Properties predicted by machine learning for materials that may not exist (not first-principles results).

ML-r2SCAN+rVV10 run on monoclinic CsPuSnCl6 (C2, no. 5) finished: density = 3.56 g/cm^3
ML-r2SCAN+U run on MgZn6Co2W3O16 (P1) finished: density = 6.87 g/cm^3
ML-HSE06 run on orthorhombic BiIrO3Br (Ima2, no. 46) finished: density = 8.76 g/cm^3
ML-r²SCAN run on orthorhombic Er4AuGa3 (Pmm2, no. 25) finished: density = 9.6 g/cm^3